Surrogate-model predictions for known or invented materials

[ML-r²SCAN] ZrTiAgMo7 (I-4m2, tetragonal): plasma frequency ωp = 4.25 eV
[ML-r²SCAN] Mn2NbCrS3O3 (Fmmm, orthorhombic): plasma frequency ωp = 0.95 eV
[ML-r2SCAN+rVV10] Sn4AsSe7 (Cm, monoclinic): plasma frequency ωp = 1.87 eV
[ML-r²SCAN] Y2SnN (P63/mmc, hexagonal): plasma frequency ωp = 3.87 eV
[ML-r2SCAN+rVV10] Y4DyS2 (Cmcm, orthorhombic): plasma frequency ωp = 2.06 eV
[ML-r²SCAN] Ta3TiRe8W4 (P4/mmm, tetragonal): plasma frequency ωp = 5.09 eV
[ML-r²SCAN] VFeMg2 (I4/mmm): plasma frequency ωp = 3.53 eV
[ML-r²SCAN] Y3Zr2Mn2Ni2Rh3 (Amm2, orthorhombic): plasma frequency ωp = 2.30 eV
[ML-r²SCAN] Hf2NiZn3 (Pmm2, orthorhombic): plasma frequency ωp = 4.34 eV
[ML-r²SCAN] Ni7GeP2 (I4/mmm): plasma frequency ωp = 4.07 eV
[ML-r²SCAN] Sr2Zn4Ge3Bi (P-4m2, tetragonal): plasma frequency ωp = 4.85 eV
[ML-r²SCAN] Ta2Ir5Si (Pmm2, orthorhombic): plasma frequency ωp = 3.12 eV
[ML-r²SCAN] Mg2Ga4Ge (I4/mmm): plasma frequency ωp = 5.35 eV
[ML-r²SCAN] La3Cu4Al2 (C2/m, monoclinic): plasma frequency ωp = 3.21 eV
[ML-r²SCAN] La4InSb3Pd4 (P63mc, hexagonal): plasma frequency ωp = 1.54 eV
[ML-r²SCAN] ZrPtSi2 (F-43m, cubic): plasma frequency ωp = 3.25 eV